At the ML-r2SCAN level, the Ti-Ag-Al compound Ti6Ag3Al4 in P-31m shows a predicted bandgap of 0.0 eV.